Approximate values: calculated results with some random noise added.

This section concerns interstitial boron diffusion in yttrium(III) fluoride (Pnma, orthorhombic, charge state -1, unpaired electrons: 2) (remark: In HSE06 the form with 0 unpaired electrons is 0.13 eV lower, and its own barrier is 1.29 eV), whose energy barrier for migration within the (1 0 0) plane in approximate r2SCAN meta-GGA is about 1.34 eV.
Applied to Si substituting for Ge at the interface between GaAs and the Ge(110) substrate (1.46×10¹⁴ cm⁻²), approximate HSE06 hybrid DFT gives the interfacial segregation energy (Ge bulk reference) as about -0.1 eV.
Here the partition energy in Si<sub>0.5</sub>Ge<sub>0.5</sub> relative to Si for the Si<sub>0.5</sub>Ge<sub>0.5</sub>/Si(110) heterojunction with Tl on an interfacial Ge or Si site (1.19×10¹⁴ cm⁻²) (remark: the alloy is an ordered stand-in) is given by approximate r2SCAN meta-GGA as -0.20 eV.
As for Au in W at 450 K, the ΔG<sub>seg</sub> at grain boundaries with approximate r2SCAN meta-GGA comes out at about -2.07 eV.
Here the strongest segregation energy for Ag with Hg in solid solution (650 K) is given by approximate r2SCAN meta-GGA as about 0.02 eV.
The approximate HSE06 hybrid DFT functional places the metastable transition level (6+/5+) below E<sub>c</sub> for the complex formed by carbon replacing oxygen and an oxygen-site vacancy in monoclinic zirconium(IV) oxide (remark: C_O–v_O(+6) may not be converged) at 2.7 eV.
The conduction band discontinuity ΔE<sub>c</sub> (positive if higher in RuSi) obtained with approximate r2SCAN+rVV10 with HSE06 band edges for the cubic RuSi(100)/monoclinic Ba<sub>3</sub>As<sub>14</sub>(001) heterointerface is about -0.3 eV.
For interstitial argon diffusion in ordered Hf<sub>0.5</sub>Zr<sub>0.5</sub>O<sub>2</sub> (Pc, ordered ferroelectric, charge state 0) (remark: r2SCAN's barrier changed by -0.35 eV from the smaller supercell to the larger, so it may not be converged in the cell's size), the two-dimensional migration barrier ΔE<sub>m</sub> in the (0 1 0) plane (upper limit) at the approximate r2SCAN meta-GGA level of theory is 2.18 eV.
The band offset shift (In<sub>0.25</sub>Ga<sub>0.75</sub>As − GaAs) that approximate HSE06 hybrid DFT assigns to the P-on-As substitutional defect at the interface of In<sub>0.25</sub>Ga<sub>0.75</sub>As on (001)-oriented GaAs (1.56×10¹⁴ cm⁻²) is 0.01 eV.
The approximate HSE06 hybrid DFT result for the binding energy (neutral defects, isolated defects minus complex) of the complex formed by magnesium replacing zinc and silicon replacing zinc in zinc monoxide is 0.2 eV.
